Machine-learning estimates for possibly hypothetical materials:

ZrRu₂Ge (Fm-3m) by ML-HSE06 => estimated VBM–CBM gap 0.59 eV
Fr2RaAm2O7 (C2/m) by ML-HSE06 => estimated VBM–CBM gap 2.29 eV
Be₂BaP₂ (I4/mmm) by ML-HSE06 => estimated VBM–CBM gap 0.91 eV
Ga₂Se₃O₁₂ (Imm2) by ML-HSE06 => estimated VBM–CBM gap 4.63 eV